melt-quenched amorphous Si₀.₅Zr₀.₅ by ML-DFT (r2SCAN) (remark: a learned potential made the glass) => density 5.3 g/cm³
tetragonal LaLiSb₂ (space group P4/nmm), V_La⁰, La-rich by ML-DFT (r2SCAN) => defect formation energy 5.5 eV
Im-3m Ta(100) on R-3c InF3(10-14), fit 2 by ML-r2SCAN+rVV10 (remark: this method failed a lab check) => work of separation 2.9 J/m²
AlAsSb (Sb content 87.5%)/In₀.₂₅Al₀.₇₅As₀.₉₃₇₅P₀.₀₆₂₅ heterojunction on a (001) AlAs substrate by ML-HSE06 with spin–orbit coupling (remark: this method failed a lab check) => electron barrier from the first layer into the second 0.2 eV
In2Si2Se2O9 (space group C2/m), interstitial H by an ML model of the study of a defect (r2SCAN, against HSE06's band edges) (remark: further charges may be stable) => defect's formation energy in mid-gap, under the growth that favours it 0.9 eV
monoclinic Tl₄Se₃ (space group P2₁/c), (100) facet, from the bulk band edges by ML-r2SCAN+rVV10 => ionization energy 4.4 eV
tetragonal Y₂Fe₂CuSi₂Te₄O₂₂ (space group P4/ncc), Si_Y + Y_Si antisite pair, charge: 0 by ML-r2SCAN+U => energy to exchange two nearby atoms 4.6 eV
tetragonal Sr₃Ge₁₀ (space group I4/m) by ML-r2SCAN+rVV10 => shear modulus 31 GPa
Li2Ni (space group P6/mmm) by ML-DFT (r2SCAN) => bulk modulus 45 GPa
1L ZrS₃ in contact with TiN(110) by ML-r2SCAN+rVV10 => unrelaxed work of separation 2.9 J/m²
orthorhombic Ga₂SeO₆ (space group Pnnm), (010) facet, from the bulk band edges by ML-hybrid DFT (HSE06) => ionization energy 9.8 eV
1L ZrSe₂ in contact with Au(111) by ML-r2SCAN+rVV10 => unrelaxed work of separation 0.7 J/m²